Approximate values: calculated results with some random noise added.

Going by approximate HSE06, the pair binding energy (energy released on pairing) for neutral pair from neutral constituents for the N_O-Lu_Hf associate in baddeleyite-type hafnium oxide should be 1.3 eV.
For diffusion of Ti-site In via Ti vacancies in titanium (No. 194, hcp), approximate r²SCAN gives the vacancy formation energy as 2.9 eV.
The value we adopt for the approximate PBE0 acceptor level (0/-1) above Ev of the C_O-C_Al associate in α-alumina (remark: a level of C_Al–C_O may be missing) is 3.7 eV.
At the approximate HSE06 level, the ΔE_seg (In0.5Ga0.5As bulk → interface) for S replacing As at the interface between In0.5Al0.5As and the In0.5Ga0.5As(001) substrate (1.44 × 10¹⁴ atoms per square centimeter) is 0.0 eV.
